README: all listed values are machine-learned estimates of what the stated method would give and should not be cited as calculations or measurements. Some random noise has been added.

Using ML-HSE06, we find that the binding energy (cost of moving the two defects far apart, all species neutral) for an interstitial Zr atom and a substitutional Ta atom on neighbouring sites in Ge is 1.6 eV.
Estimated neutral-state binding energy for the Mn interstitial and the Te_Si substitutional defect side by side in silicon (ML-HSE06): 0.4 eV.
The ML-r2SCAN segregation energy (final minus initial energy as the dopant leaves the semiconductor interior for the best interface site) for an extra Cu atom between lattice sites at the Sc2Pt (relaxed from COD 2106085)/Si(001) interface (remark: an idealized interface) is about -1.6 eV.
Property: interstitial-to-cluster binding energy; system: the complex formed when interstitial Ti joins a vacancy decorated with two P on adjacent substitutional sites in Si (Fd-3m) (remark: all defects neutral); ML-HSE06 value: 2.99 eV.
The ML-r2SCAN+rVV10 data give the relaxed film-substrate work of separation for an interface holding O at a dose of 6.5e14 cm^-2 between Fe(110) and MnP-type NiGe(011) (remark: this method has passed no lab check, and failed one on pairs that react) as 1.5 J/m².
The predicted pair binding energy for the Ta interstitial with substitutional P on the Hf site as its nearest neighbour in HfZrO4 (remark: all defects neutral), using ML-HSE06, is 3.98 eV.
